{"formula": "Fe4Co4Si3Ni3", "sg": "#64", "xc": "ML-DFT (r2SCAN)", "highest plasma frequency ω_p in any direction [eV]": 4.1}
{"formula": "LaAlMnSi2", "sg": "#119", "xc": "ML-DFT (r2SCAN)", "logarithmic derivative of the magnetic moment with respect to volume": 0.7}